Calculated results with some random noise added

Compound & Space group & Case & Method & Remark & Result \\
\hline
zinc-blende InP & - & Fe on the In site paired with a In vacancy in charge state -3, unpaired electrons: 5 & approximate r2SCAN & - & migration energy (in all three dimensions) 1.7 eV \\
hafnon, HfSiO4 & - & first-neighbour pair formed by one F atom in place of a host O atom and Al at a site normally held by Si & approximate HSE06 & Al_Si–F_O(-2) has rearranged away from the named sites; the host may rearrange around Al_Si–F_O(-2) & thermodynamic charge transition level (0/-2) from the valence band 6.53 eV \\
monoclinic HfO2 & P21/c & Ti_Hf-O_i pair & approximate HSE06 & - & binding energy (attraction positive) for Ti_Hf(0) + O_i(+2) → Ti_Hf–O_i(+2) 0.24 eV \\
CaF2 & Fm-3m & Mg on interstitial sites carrying total charge +2, fluorite-type & approximate r2SCAN & - & long-range migration barrier (in all three dimensions) 2.19 eV \\